Calculated results with some random noise added

With approximate HSE06, we obtain for Zn on Ga's site next to interstitial F in wurtzite GaN [P63mc] (remark: Zn_Ga–F_i(+1) can rearrange into a lower defect; Zn_Ga–F_i can rearrange into a lower defect) a CBM-referenced depth of ε(+1/0) of 3.72 eV.